## PbMg9Ni3 in C2/m
ML-r²SCAN results
elastic stiffness constant C66: 29 GPa

## Ba₃Mg₄Mn₂Bi₆ in No. 1
ML-HSE06 results
estimated minimum direct band gap with spin-orbit coupling: 0.5 eV

## CsMgCl₃·6H₂O in No. 15
ML-r²SCAN results
elastic stiffness constant C13: 12 GPa

## CuMn₃I₈ in No. 12
ML-r2SCAN+U+rVV10 shifted to the HSE06 gap results
estimated excess of the optical onset over the energy gap: 0.17 eV